Estimated by a model fitted to DFT

Compound  Method  Remark  Work of interfacial separation [J/m²]
Fm-3m Au(111) on P-421m BaTe3(100)  surrogate r2SCAN+rVV10  this method failed a lab check: work of separation  0.89
AcOBr (001) [P4/nmm]/PtS2 (0001) [P-3m1]  surrogate r2SCAN+rVV10  -  0.27
Pa-3 CuS2(110) on Pm-3m BaSnO3(110)  surrogate r2SCAN+rVV10  this method failed a lab check: work of separation  1.44
Cr (100) [Im-3m]/SrS (100) [Fm-3m]  surrogate r2SCAN+rVV10  this method failed a lab check: work of separation  0.81